# Machine-learning estimates for materials that may not exist

Compound & Space group & System & Theory & Ionization energy [eV] \\
\hline
Li8Sn4Mo4S3O21 & P-1 & (001) surface & ML-r2SCAN+U & 6.41 \\
Na₂PdO₂ & No. 71 & (001)-oriented surface & ML-r2SCAN & 2.31 \\
Ni₂CrO₅ & No. 58 & (100)-oriented surface & ML-r2SCAN & 6.54 \\
Li₂LuYTe₄ & No. 10 & (110)-oriented surface & ML-r2SCAN+rVV10 & 5.02 \\
Cd₂BeO₃ & No. 36 & (010)-oriented surface & ML-r2SCAN & 5.79 \\
Pa2SnO6 & P-1 & (001) surface & ML-r2SCAN+rVV10 & 5.54 \\
CuSnBS3 & P-1 & (001) surface & ML-r2SCAN & 5.09 \\
MgSi₁₀B₁₀ & No. 160 & (112̄0)-oriented surface & ML-r2SCAN & 4.76 \\
Y₂ReO₅ & No. 87 & (211)-oriented surface & ML-r2SCAN+rVV10 & 5.02 \\
Cs2FeVS4 & Fddd & (131) surface & ML-r2SCAN & 3.69 \\
NaCaZnSiN₃ & No. 12 & (201)-oriented surface & ML-r2SCAN & 3.12 \\
Na2CeGeSe4 & P2/m & (11-4) surface & ML-r2SCAN+rVV10 & 4.72 \\
In₂Al₄S₉ & No. 118 & (110)-oriented surface & ML-r2SCAN+rVV10 & 6.36 \\
stannite Ag₂ZnSnS₄ & - & (001)-oriented surface & ML-r2SCAN & 5.26 \\
CdSi3As2 & I-4m2 & (112) surface & ML-r2SCAN & 5.08 \\
Bi2CuInSe5 & Cmc21 & (100) surface & ML-r2SCAN+rVV10 & 5.10 \\
MgTi14O25 & C2/c & (010) surface & ML-r2SCAN & 3.48 \\
Zn₃MnS₄ & No. 121 & (112)-oriented surface & ML-r2SCAN & 6.06 \\
ZnMgO₂ & No. 59 & (010)-oriented surface & ML-r2SCAN+rVV10 & 5.25 \\
MgIn₂GeN₄ & No. 31 & (190)-oriented surface & ML-r2SCAN+rVV10 & 5.07 \\
Li₄HgTeO₆ & No. 5 & (100)-oriented surface & ML-r2SCAN & 5.71 \\
Ba₂Sr₂AsSbH₂ & No. 4 & (102)-oriented surface & ML-r2SCAN+rVV10 & 3.11 \\
Be₂TiO₂ & No. 194 & (0001)-oriented surface & ML-r2SCAN & 3.94 \\
Cu₂MgGeSeS₃ & No. 31 & (010)-oriented surface & ML-r2SCAN & 5.22 \\